Estimated by a model fitted to DFT

Task: estimate the ML-HSE06 result for strontium at a hafnium site next to interstitial cobalt in monoclinic HfO2 (remark: shallow levels aren't counted).
Answer: E(0/-1) − E_VBM 3.28 eV

Task: estimate the ML-estimated HSE06 result for an extra F atom between lattice sites with a single B atom replacing Si as its nearest neighbour in 4H-SiC.
Answer: binding energy (positive if they attract) (between neutral defects) 3.51 eV

Task: estimate the ML-HSE06 result for the 1NN complex of the Cu_i defect with substitutional S on the O site in α-Al2O3 in R-3c (remark: shallow levels aren't counted).
Answer: (+1/-1) level measured from the valence band maximum 7.1 eV

Task: estimate the surrogate HSE06 result for In on Zr's site next to interstitial Na in monoclinic ZrO2 (remark: shallow levels aren't counted).
Answer: ε(+1/0) referenced to the valence band edge 0.39 eV

Q: What does ML-HSE06 give for a nearest-neighbor pair of a copper atom at an interstitial site and interstitial cobalt in diamond cubic Si in Fd-3m?
A: The binding energy (positive if they attract) (Co_i(+1) + Cu_i(0) → Co_i–Cu_i(+1)) is 0.29 eV.